Q: What does ML-r2SCAN with HSE06 band edges give for Au_O in double perovskite Ba2InSbO6 (remark: further charges may be stable)?
A: The trap level Et − Ev (0/+1) is 2.1 eV.

Task: estimate the ML-r2SCAN with HSE06 band edges result for Hg_Li in LiHg2InS4 in I-42m, no. 121 (remark: further charges may be stable).
Answer: trap level Et − Ev (0/+1) 1.7 eV

Q: What does ML-r2SCAN with HSE06 band edges give for Al_P in zinc diphosphate (Zn2P2O7) in C2/c, no. 15 (remark: further charges may be stable)?
A: The trap level Et − Ev (0/+1) is 0.5 eV.

Q: What does ML-HSE06 give for La_Ca in Ca2CdAs2 in Cmc21, no. 36 (remark: further charges may be stable)?
A: The trap level Et − Ev (0/+1) is 1.5 eV.

Task: estimate the ML-DD-RSH-CAM result for Y_Ca in CaSr2O3 in Immm, no. 71 (remark: further charges may be stable).
Answer: trap level Et − Ev (0/+1) 6.2 eV

Q: What does ML-r2SCAN with HSE06 band edges give for Te_Bi in bismuth(III) oxide (Bi2O3) in Fdd2, no. 43 (remark: further charges may be stable)?
A: The trap level Et − Ev (0/+1) is 2.7 eV.

Q: What does ML-HSE06 give for Pb_Bi in Fr3Bi2Br9 in P222, no. 16 (remark: further charges may be stable)?
A: The trap level Et − Ev (0/+1) is 0.7 eV.

Q: What does ML-HSE06 give for H_i in InGaN2 in Pmc21, no. 26 (remark: further charges may be stable)?
A: The trap level Et − Ev (0/+1) is 1.6 eV.